Within ML-r²SCAN+rVV10 with HSE06 band edges, the Mg2NF(001)/Si(110) heterojunction, lattice match 2 is found to have a valence offset (film less substrate) of -1.50 eV.